Formula & Space group & System & Theory & Remark & Result \\
\hline
amorphous 72Al$_{2}$O$_{3}$·28Bi$_{2}$O$_{3}$ & - & - & ML-DFT (r2SCAN) & a learned potential made the glass & static relative permittivity 13.1 \\
AgAl3As2Se2 & P-4m2 & (113) surface & ML-DFT (r2SCAN) & - & IP 5.60 eV \\
Rb$_{2}$ZnI$_{4}$(021) surface & #11 & - & ML-r2SCAN+rVV10 & - & IP 5.74 eV \\
amorphous 78.9TiO$_{2}$·14.3Lu$_{2}$O$_{3}$·6.9SiO$_{2}$ & - & - & ML-r2SCAN+rVV10 & a learned potential made the glass & density ρ 5.28 g/cm3 \\
ScV3Co4S10 & C2/m & - & ML-DFT (r2SCAN) & - & plasma frequency 0.75 eV \\
NbAg$_{2}$ & #65 & (Ag_Nb + Nb_Ag) defect complex, charge: 0 & ML-DFT (r2SCAN) & - & ΔE for site exchange of a nearby atom pair 1.21 eV \\
Mg$_{3}$Nb$_{6}$O$_{11}$ & #164 & for T = 300 K & ML-DFT (r2SCAN) & - & phonon thermal conductivity of the isotopically pure crystal 19.0 W/m-K \\
SrHBr(001) [P4/nmm] grown on YCrO$_{3}$(001) [Pnma] & - & - & ML-r2SCAN+rVV10 with HSE06 band edges & - & valence band offset (SrHBr relative to YCrO$_{3}$) -0.63 eV \\
C$_{16}$H$_{15}$IN$_{2}$ & #2 & - & ML-r2SCAN+rVV10 & - & CBM effective mass 5.9 mₑ \\
amorphous 93.6GeO$_{2}$·6.4Ta$_{2}$O$_{5}$ & - & - & ML-DFT (r2SCAN) & a learned potential made the glass & predicted E$_{g}$ including tail states 3.87 eV \\
MgPSe$_{3}$(0001) [R$\bar{3}$] grown on SiO$_{2}$(10$\bar{1}$1) [P3$_{2}$21], fit 2 & - & - & ML-r2SCAN+rVV10 with HSE06 band edges & - & valence band offset (MgPSe$_{3}$ relative to SiO$_{2}$) 3.31 eV \\
Pd$_{2}$Se & #63 & - & ML-r2SCAN+D4 & - & B$_{0}$ 86 GPa \\